According to ML-r2SCAN+U, Ag2MgNiF6 [Fm-3m] has a m$_{h}$ of 8.4 m₀.